Estimates only: a machine-learned model predicted what each named method would give, and no value below is a calculation or measurement. Some random noise has been added.

If you need the pair binding energy for the nearest-neighbour configuration of substitutional Mo and the Co-on-Ge substitution in Ge (Fd-3m) (remark: all defects neutral), ML-HSE06 gives about 1.33 eV.
For a single La atom replacing Ge in the first coordination shell of interstitial Fe in germanium, the ML-HSE06 binding energy (separated minus paired, all defects neutral) is 2.4 eV.
Using ML-HSE06, we find that the pairing energy (isolated neutral defects minus neutral pair, positive if bound) for the nearest-neighbour pair of the Li-on-Si substitution and Ta substituting for Ge in SiGe, ordered as zinc blende (the real alloy is random) is 2.69 eV.
The value we adopt for the ML-HSE06 pair binding strength (energy by which the neutral pair lies below its separate neutral constituents) of Sc at an interstitial site and the In-on-Si substitution side by side in SiGe, ordered as zinc blende (the real alloy is random) is 1.7 eV.
Evaluating the interstitial-to-cluster binding energy for an extra C atom between lattice sites held at the vacancy-dopant cluster Be2V in germanium (remark: all defects neutral) with ML-HSE06 gives about 4.5 eV.
For a complex of one Ru atom in place of a host Ge atom and the Zn_i defect at nearest-neighbour separation in SiGe (F-43m), we find the ML-HSE06 neutral complex binding energy to be 1.7 eV.
Evaluating the neutral-pair binding energy for the nearest-neighbour configuration of the Sc interstitial and Ga occupying one Si site in SiGe with ML-HSE06 gives 1.8 eV.
